# Predictions of a model fitted to DFT for possibly hypothetical materials

With ML-r2SCAN with HSE06 band edges, we obtain for F vacancy in SrZnAsF (P4/nmm) (remark: further charges may be stable) a (+1/0) charge transition level above the VBM of 1.4 eV.
With ML-hybrid DFT (HSE06), we obtain for the point defect Co_Si in triclinic Ca4K2O16Si4U (P-1) (remark: further charges may be stable) a (+1/0) charge transition level above the VBM of 0.5 eV.
With ML-DD-RSH-CAM, we obtain for Tm on Hg's site in Ag2HgGeS4 (Pc) (remark: further charges may be stable; 4f levels left out) a (+1/0) charge transition level above the VBM of 1.9 eV.
With ML-r2SCAN with HSE06 band edges, we obtain for the point defect N_O in monoclinic Al14Ca11O32 (C2) (remark: further charges may be stable) a (+1/0) charge transition level above the VBM of 0.7 eV.